Estimated by a model fitted to DFT

Compound & Functional & Remark & Work of separation [J/m^2] \\
\hline
Ta-terminated tungsten carbide-structured TaN(10−11)/Ag(001) interface & ML-predicted r²SCAN+rVV10 & this method has passed no lab check, and failed one on pairs that react & 2.82 \\
L12 VRh3(100)/tetragonal FePt(100) stack & ML-predicted r²SCAN+rVV10 & - & 5.33 \\